Crystal & Method & Remark & Schottky barrier to the conduction band [eV] \\
\hline
Pmmn TaNi$_3$(100) on P4$_2$/nmc ZrO$_2$(001) & ML-r2SCAN+rVV10 with HSE06 band edges & this method failed a lab check & 1.25 \\
P6$_3$/mmc PtSb(10-10) on Fm-3m SrSe(100) & ML-r2SCAN+rVV10 with HSE06 band edges & this method failed a lab check & 1.75 \\